- C4H10ClNS [P-1]: ML-r2SCAN+rVV10 E_coh per atom 4.0 eV per atom
- orthorhombic SrZrO₃(101) contacted by ZrC(100), lattice match 2: ML-r2SCAN+rVV10 with HSE06 band edges (remark: this method failed a lab check) p-type Schottky barrier height 3.4 eV
- Pt₂RhMg₂ [No. 139]: ML-r2SCAN+rVV10 Im ε_inter at ħω = 1.5 eV 25
- Ca21Y7ReAg14C [R3]: ML-r2SCAN meta-GGA Im ε_inter at ħω = 2 eV 10
- lanthanum orthotellurate [No. 121]: ML-r2SCAN meta-GGA hole effective mass mh* in the (001) plane 4 m₀
- Cu₁₀Te₄S₁₃ [No. 8], antisite Te on the Cu sublattice, in the growth regime where the defect forms most readily: ML-r2SCAN with HSE06 band edges (remark: further charges may be stable) E_form at the VBM (q = 0) 1.4 eV
- W₂GaNaO₈ [No. 13]: ML-r2SCAN+U electron density-of-states effective mass 7 m₀
- CuAu2InO6 [C2/c]: ML-HSE06 hybrid DFT predicted band-gap energy (incl. SOC) 1.9 eV
- Fe₂₆VZr₆Hf₃ [No. 147]: ML-r2SCAN meta-GGA E_coh per atom 5.1 eV per atom
- NbInMg₂N₄ [No. 31]: ML-r2SCAN shifted to the HSE06 gap n∞ 2.3
- Mg₂CrIn₁₉Ge₄Pd₆ [No. 107]: ML-r2SCAN meta-GGA reflectivity (633 nm) 69 %
- Ir₂Ni₃Ga₂InCa₂ [No. 44]: ML-r2SCAN meta-GGA bulk resistivity × electron mean free path 18 ×10⁻¹⁶ Ω m²
- MgZnPdPb5O10 [Pmm2]: ML-r2SCAN meta-GGA heat of formation with spin-orbit effects included -1.3 eV per atom
- Tl₂As₆Se₃ [No. 1]: ML-r2SCAN+rVV10 E_coh per atom 2.9 eV per atom
- NiIn₆La₁₂ [No. 204]: ML-r2SCAN meta-GGA θCW 18 K
- interface of InAs₀.₈₇₅P₀.₁₂₅ with Al₀.₀₆₂₅Ga₀.₉₃₇₅As on GaAs(001): ML-HSE06+SOC predicted bandgap of InAs₀.₈₇₅P₀.₁₂₅ 0.46 eV